Estimates for ideal, clean interfaces

Formula & Method & Remark & Work of separation [J/m^2] \\
\hline
Yb(100) [Fm$\bar{3}$m]/Ta(110) [Im$\bar{3}$m] stack & ML-estimated r2SCAN+rVV10 & - & 2.37 \\
I4/mcm Mo5Si3(110) on Pm-3m Ca3BiN(110) & ML-estimated r2SCAN+rVV10 & this method failed a lab check: work of separation & 1.77 \\
Ta$_2$Ni(101) [I4/mcm]/LaCuOS(101) [P4/nmm] stack & ML-estimated r2SCAN+rVV10 & this method failed a lab check: work of separation & 2.62 \\
Fm-3m Ca(111) on Fm-3m K2O(111) & ML-estimated r2SCAN+rVV10 & this method failed a lab check: work of separation & 0.26 \\
Zr(10$\bar{1}$0) [P6$_3$/mmc]/TbMg(111) [Pm$\bar{3}$m] stack & ML-estimated r2SCAN+rVV10 & - & 2.39 \\
Co$_2$Si(100) [Pnma]/Hf$_3$Ge$_2$(100) [P4/mbm] stack & ML-estimated r2SCAN+rVV10 & - & 5.53 \\
I4/mmm Bi2O2Se(112) on Fm-3m ThO2(110) & ML-estimated r2SCAN+rVV10 & - & 1.14 \\
Os(0001)/Si-terminated RuSi(111) interface & ML-estimated r2SCAN+rVV10 & this method has passed no lab check, and failed one on pairs that react & 4.46 \\
Im-3m V(110) on Cmcm ZrSi2(021) & ML-estimated r2SCAN+rVV10 & - & 4.23 \\
KLaTe$_2$(10$\bar{1}$4) [R$\bar{3}$m]/Ag$_3$PS$_4$(100) [Pmn2$_1$] stack & ML-estimated r2SCAN+rVV10 & - & 0.59 \\
As(0001) [R$\bar{3}$m]/LiBr(100) [Fm$\bar{3}$m] stack & ML-estimated r2SCAN+rVV10 & this method failed a lab check: work of separation & 0.23 \\
Fm-3m BaF2(110) on P42/mnm MgH2(100) & ML-estimated r2SCAN+rVV10 & - & 0.74 \\
Pm-3m LiTl(111) on P42/mnm NiF2(101) & ML-estimated r2SCAN+rVV10 & this method failed a lab check: work of separation & 0.97 \\
TiO(201) [C2/m]/GeTe(110) [Fm$\bar{3}$m] stack & ML-estimated r2SCAN+rVV10 & this method failed a lab check: work of separation & 1.7 \\
Al(110) [Fm$\bar{3}$m]/Ti$_5$Se$_4$(110) [I4/m] stack & ML-estimated r2SCAN+rVV10 & - & 0.92 \\
Y(0001)/BaF$_2$(110) interface & ML-estimated r2SCAN+rVV10 & this method failed a lab check: a work of adhesion's change between two substrates & 0.83 \\